Estimated by a model fitted to DFT

the hexagonal SrPd5(11-21)/trigonal Ta2C(0001) interface was studied in ML-r2SCAN+rVV10, where its work of separation equals 4.4 J m-2.
Within ML-r2SCAN+rVV10, the fcc Cu(100)/1T'-MoTe2(001) interface is found to have a work of separation of 1.3 J m-2.